1. Nd2SbGa3 in Imm2: ML-r2SCAN bulk modulus B 73 GPa
2. SrMg2(PO4)2 in P-3: ML-r2SCAN bulk modulus B 77 GPa
3. cubic Br₄Li₂Zn in Fd3̄m, No. 227: ML-PBEsol bulk modulus B 28.1 GPa
4. rhombohedral As₂S₂Sn in R3̄m, No. 166: ML-r2SCAN+rVV10 bulk modulus B 35.3 GPa